Surrogate-model predictions

Task: estimate the ML-estimated r2SCAN+rVV10 result for cubic cobalt disilicide (110)/tetragonal copper aluminum disulfide (110) (remark: this method failed a lab check: work of separation).
Answer: work of separation 1.52 J/m²

Task: estimate the ML-estimated r2SCAN+rVV10 result for cubic zinc selenide (111)A/orthorhombic Ag2BaSnS4(010).
Answer: work of separation 0.79 J/m²

Q: What does ML-estimated r2SCAN+rVV10 give for hexagonal titanium monoselenide (10-10)/cubic magnesium germanide (110) (remark: this method failed a lab check: work of separation)?
A: The work of separation is 0.8 J/m².

Q: What does ML-estimated r2SCAN+rVV10 give for cubic iridium(110)/orthorhombic Ag2GeS3(100) (remark: this method failed a lab check: work of separation)?
A: The work of separation is 2.16 J/m².

Task: estimate the ML-estimated r2SCAN+rVV10 result for Pnma Ni2Ge(001) on Fm-3m KF(100) (remark: this method failed a lab check: work of separation).
Answer: work of separation 0.62 J/m²

Q: What does ML-estimated r2SCAN+rVV10 give for cubic Co2MnGa(110)/cubic potassium zinc fluoride (110) (remark: this method failed a lab check: work of separation)?
A: The work of separation is 0.96 J/m².

Task: estimate the ML-estimated r2SCAN+rVV10 result for tetragonal niobium arsenide (101)/post-perovskite CaPtO3(001) (remark: this method failed a lab check: work of separation).
Answer: work of separation 2.07 J/m²

Q: What does ML-estimated r2SCAN+rVV10 give for the cuprous oxide (111) (cuprite structure)/magnesium(0001) interface (remark: this method failed a lab check: a work of adhesion's change between two substrates)?
A: The work of separation is 2.34 J/m².

Q: What does ML-estimated r2SCAN+rVV10 give for cubic iridium(111)/orthorhombic dimolybdenum carbide (010)?
A: The work of separation is 5.4 J/m².

Q: What does ML-estimated r2SCAN+rVV10 give for c-BN(111)B/zinc-blende zinc telluride (111)A?
A: The work of separation is 1.45 J/m².

Task: estimate the ML-estimated r2SCAN+rVV10 result for monoclinic zirconium trisulfide (001)/rhombohedral RbDyO2(10-14).
Answer: work of separation 0.48 J/m²

Task: estimate the ML-estimated r2SCAN+rVV10 result for tetragonal Ta2Ni(110)/fluorite-type nickel disilicide (111).
Answer: work of separation 4.47 J/m²

Q: What does ML-estimated r2SCAN+rVV10 give for Tl(0001) on NaTaO3(010) (orthorhombic perovskite structure) (remark: this method failed a lab check: a work of adhesion's change between two substrates)?
A: The work of separation is 0.47 J/m².

Q: What does ML-estimated r2SCAN+rVV10 give for P4mm BaTiO3(110) on Fddd Sc2Te3(001)?
A: The work of separation is 1.26 J/m².

Task: estimate the ML-estimated r2SCAN+rVV10 result for orthorhombic dimolybdenum carbide (101)/hexagonal CaIn2P2(0001) (remark: this method failed a lab check: work of separation).
Answer: work of separation 2.69 J/m²

Q: What does ML-estimated r2SCAN+rVV10 give for the Mg-terminated potassium magnesium fluoride (001) (cubic perovskite structure)/iridium(001) interface (remark: this method failed a lab check: a work of adhesion's change between two substrates)?
A: The work of separation is 0.62 J/m².